InAlP (In content 6.25%)/AlAsP (P content 50%) heterojunction (substrate: GaAs(001)); ML-HSE06 with spin–orbit coupling (remark: this method failed a lab check); CBO (AlAs₀.₅P₀.₅ − In₀.₀₆₂₅Al₀.₉₃₇₅P): 0.14 eV
Zn0.5625Mg0.4375Se/CdS on Al0.625Ga0.375P(001); ML-HSE06 with spin–orbit coupling (remark: this method failed a lab check); CBO (CdS − Zn₀.₅₆₂₅Mg₀.₄₃₇₅Se): -0.94 eV
GaSb/InAsP (P content 75%) heterojunction (substrate: InP(001)); ML-HSE06 with spin–orbit coupling (remark: this method failed a lab check); CBO (InAs₀.₂₅P₀.₇₅ − GaSb): -0.66 eV
InAsP (P content 50%)/AlAsSb (Sb content 18.75%) heterojunction (substrate: GaAs₀.₃₁₂₅Sb₀.₆₈₇₅(001)); ML-HSE06 with spin–orbit coupling (remark: this method failed a lab check); CBO (AlAs₀.₈₁₂₅Sb₀.₁₈₇₅ − InAs₀.₅P₀.₅): 0.62 eV
CdS/Zn₀.₆₈₇₅Mg₀.₃₁₂₅S₀.₄₃₇₅Te₀.₅₆₂₅ heterojunction (substrate: InP(001)); ML-HSE06 with spin–orbit coupling (remark: this method failed a lab check); CBO (Zn₀.₆₈₇₅Mg₀.₃₁₂₅S₀.₄₃₇₅Te₀.₅₆₂₅ − CdS): 1.09 eV
InGaAs (In content 87.5%)/InGaP (In content 75%) heterojunction (substrate: GaSb(110)); ML-HSE06 with spin–orbit coupling (remark: this method failed a lab check); CBO (In₀.₇₅Ga₀.₂₅P − In₀.₈₇₅Ga₀.₁₂₅As): 0.26 eV
GaAs/In₀.₀₆₂₅Al₀.₁₈₇₅Ga₀.₇₅As₀.₅P₀.₅ heterojunction (substrate: GaP(001)); ML-HSE06 with spin–orbit coupling (remark: this method failed a lab check); CBO (In₀.₀₆₂₅Al₀.₁₈₇₅Ga₀.₇₅As₀.₅P₀.₅ − GaAs): -0.03 eV
Zn₀.₈₁₂₅Cd₀.₁₈₇₅S₀.₇₅Se₀.₂₅/Al₀.₅₆₂₅Ga₀.₄₃₇₅As₀.₃₁₂₅P₀.₆₈₇₅ heterojunction (substrate: MgSe(110)); ML-HSE06 with spin–orbit coupling (remark: this method failed a lab check); CBO (Al₀.₅₆₂₅Ga₀.₄₃₇₅As₀.₃₁₂₅P₀.₆₈₇₅ − Zn₀.₈₁₂₅Cd₀.₁₈₇₅S₀.₇₅Se₀.₂₅): 0.32 eV
InGaAs (In content 50%)/GaAsSb (Sb content 56.25%) heterojunction (substrate: GaAs(001)); ML-HSE06 with spin–orbit coupling (remark: this method failed a lab check); CBO (GaAs₀.₄₃₇₅Sb₀.₅₆₂₅ − In₀.₅Ga₀.₅As): 0.55 eV
In₀.₀₆₂₅Al₀.₉₃₇₅As₀.₆₈₇₅P₀.₃₁₂₅/AlGaAs (Al content 31.25%) heterojunction (substrate: GaAs(001)); ML-HSE06 with spin–orbit coupling (remark: this method failed a lab check); CBO (Al₀.₃₁₂₅Ga₀.₆₈₇₅As − In₀.₀₆₂₅Al₀.₉₃₇₅As₀.₆₈₇₅P₀.₃₁₂₅): 0.23 eV
In0.3125Ga0.6875As/Hg0.0625Zn0.9375Se on InAs(001); ML-HSE06 with spin–orbit coupling (remark: this method failed a lab check); CBO (Hg₀.₀₆₂₅Zn₀.₉₃₇₅Se − In₀.₃₁₂₅Ga₀.₆₈₇₅As): 0.51 eV
InAsSb (Sb content 6.25%)/In₀.₇₅Al₀.₁₂₅Ga₀.₁₂₅As₀.₈₁₂₅Sb₀.₁₈₇₅ heterojunction (substrate: InAs(001)); ML-HSE06 with spin–orbit coupling (remark: this method failed a lab check); CBO (In₀.₇₅Al₀.₁₂₅Ga₀.₁₂₅As₀.₈₁₂₅Sb₀.₁₈₇₅ − InAs₀.₉₃₇₅Sb₀.₀₆₂₅): 0.21 eV
In₀.₂₅Ga₀.₇₅As₀.₂₅Sb₀.₇₅/AlAsSb (Sb content 87.5%) heterojunction (substrate: In₀.₃₇₅Ga₀.₆₂₅Sb(001)); ML-HSE06 with spin–orbit coupling (remark: this method failed a lab check); CBO (AlAs₀.₁₂₅Sb₀.₈₇₅ − In₀.₂₅Ga₀.₇₅As₀.₂₅Sb₀.₇₅): 0.83 eV
GaSb/ZnSe heterojunction (substrate: InSb(001)); ML-HSE06 with spin–orbit coupling (remark: this method failed a lab check); CBO (ZnSe − GaSb): -0.24 eV
Al₀.₈₇₅Ga₀.₁₂₅As₀.₄₃₇₅P₀.₅₆₂₅/CdSe heterojunction (substrate: GaP₀.₉₃₇₅Sb₀.₀₆₂₅(001)); ML-HSE06 with spin–orbit coupling (remark: this method failed a lab check); CBO (CdSe − Al₀.₈₇₅Ga₀.₁₂₅As₀.₄₃₇₅P₀.₅₆₂₅): -0.67 eV
InGaAs (In content 56.25%)/InAlAs (In content 43.75%) heterojunction (substrate: GaSb(001)); ML-HSE06 with spin–orbit coupling (remark: this method failed a lab check); CBO (In₀.₄₃₇₅Al₀.₅₆₂₅As − In₀.₅₆₂₅Ga₀.₄₃₇₅As): 0.63 eV
InGaAs (In content 50%)/AlGaSb (Al content 75%) heterojunction (substrate: InP(001)); ML-HSE06 with spin–orbit coupling (remark: this method failed a lab check); CBO (Al₀.₇₅Ga₀.₂₅Sb − In₀.₅Ga₀.₅As): 0.85 eV
ZnCdSe (Zn content 62.5%)/AlGaAs (Al content 75%) heterojunction (substrate: InP(001)); ML-HSE06 with spin–orbit coupling (remark: this method failed a lab check); CBO (Al₀.₇₅Ga₀.₂₅As − Zn₀.₆₂₅Cd₀.₃₇₅Se): 0.50 eV
MgS/In₀.₁₂₅Al₀.₈₇₅As₀.₃₇₅P₀.₆₂₅ heterojunction (substrate: GaAs(110)); ML-HSE06 with spin–orbit coupling (remark: this method failed a lab check); CBO (In₀.₁₂₅Al₀.₈₇₅As₀.₃₇₅P₀.₆₂₅ − MgS): -0.37 eV
InAlP (In content 81.25%)/GaAsSb (Sb content 68.75%) heterojunction (substrate: In₀.₆₂₅Al₀.₃₇₅As(001)); ML-HSE06 with spin–orbit coupling (remark: this method failed a lab check); CBO (GaAs₀.₃₁₂₅Sb₀.₆₈₇₅ − In₀.₈₁₂₅Al₀.₁₈₇₅P): 0.01 eV
InAsP (P content 6.25%)/AlP heterojunction (substrate: GaAs(001)); ML-HSE06 with spin–orbit coupling (remark: this method failed a lab check); CBO (AlP − InAs₀.₉₃₇₅P₀.₀₆₂₅): 0.33 eV
Ge/GaAsP (P content 93.75%) heterojunction (substrate: Si₀.₂₅Ge₀.₇₅(001)); ML-HSE06 with spin–orbit coupling (remark: this method failed a lab check); CBO (GaAs₀.₀₆₂₅P₀.₉₃₇₅ − Ge): -0.04 eV
In₀.₂₅Al₀.₅₆₂₅Ga₀.₁₈₇₅N/InAlN (In content 18.75%) heterojunction (substrate: AlN(0001)); ML-HSE06 with spin–orbit coupling (remark: this method failed a lab check); CBO (In₀.₁₈₇₅Al₀.₈₁₂₅N − In₀.₂₅Al₀.₅₆₂₅Ga₀.₁₈₇₅N): 0.41 eV
AlGaAs (Al content 87.5%)/In₀.₁₂₅Al₀.₃₇₅Ga₀.₅As heterojunction (substrate: GaAs(001)); ML-HSE06 with spin–orbit coupling (remark: this method failed a lab check); CBO (In₀.₁₂₅Al₀.₃₇₅Ga₀.₅As − Al₀.₈₇₅Ga₀.₁₂₅As): 0.06 eV